Crystal & Space group & System & Theory & Remark & Result \\
\hline
MgZn2F6 & P42/mnm & - & ML-HSE06 & - & optical permittivity ε_opt 2.17 \\
(001) La2Ge surface & I4/mcm & - & ML-LDA & - & electron work function 3.53 eV \\
In0.1875Al0.1875Ga0.625As0.3125Sb0.6875/AlAs0.3125Sb0.6875 heterostructure, (001) orientation, at the in-plane lattice constant of InAs & - & - & ML-HSE06+SOC & this method failed a lab check & CBO (AlAs0.3125Sb0.6875 relative to In0.1875Al0.1875Ga0.625As0.3125Sb0.6875) 0.42 eV \\
Ni2AsSe4 & Ima2 & - & ML-r2SCAN & - & predicted band gap Eg 0.00 eV \\
Rb2Sc5Zn4Sn6 & P-3m1 & neutral Sc-site vacancy (VSc), Sc-rich & ML-r2SCAN & - & defect formation enthalpy ΔHf 2.18 eV \\
Pt(111) on InTaO4(010) (wolframite structure) & - & - & ML-r2SCAN+rVV10 with HSE06 band edges & - & Schottky barrier to the conduction band 2.37 eV \\
P4/nmm LaOBr(001) on Fm-3m MgS(100) & - & - & ML-r2SCAN+rVV10 with HSE06 band edges & - & VBO (LaOBr relative to MgS) -2.03 eV \\
O3Mg2Zn & Pmma & Mg_O + O_Mg antisite pair, charge: 0 & ML-r2SCAN & - & E_f (close antisite pair) 11.36 eV \\